# Output of a DFT surrogate

ML-r2SCAN meta-GGA gives monoclinic Ba3Au4Ge2 [C2/m, No. 12] a resistivity–mean free path product along the worst axis of 114 ×10⁻¹⁶ Ω m².

ML-r2SCAN meta-GGA predicts that tetragonal Ag5InSb [P4/mmm, No. 123] has a resistivity–mean free path product along the worst axis of 14 ×10⁻¹⁶ Ω m².